Approximate values from a learned model for possibly hypothetical materials.

1. monoclinic La2As2Tl [C2/c]: ML-r²SCAN predicted band gap with spin-orbit coupling 0.00 eV
2. Zn2Ga2RuO [R3m]: ML-r²SCAN lowest plasma frequency 2.64 eV
3. orthorhombic NaCrThS4 [Imma]: ML-r²SCAN Curie Weiss temperature 38 K
4. trigonal Cu5Au6Zn [P3m1]: ML-r²SCAN states at Fermi level 0.281 per eV per atom